Estimates for ideal, clean interfaces

anti-ThCr2Si2-type Gd2BiO2(001) on rhombohedral LiPb(10-11) by surrogate r2SCAN+rVV10 => work of separation 1.57 J/m²
P-6m2 WC(10-11) on Fd-3m YRh2(100) by surrogate r2SCAN+rVV10 => work of separation 3.86 J/m²
pyrochlore bismuth iridate (100) on cubic zirconium dodecaboride (100) by surrogate r2SCAN+rVV10 => work of separation 2.68 J/m²
P63/mmc Zr2InN(0001) on P63/mmc SrIn2P2(0001) by surrogate r2SCAN+rVV10 (remark: this method failed a lab check: work of separation) => work of separation 2.67 J/m²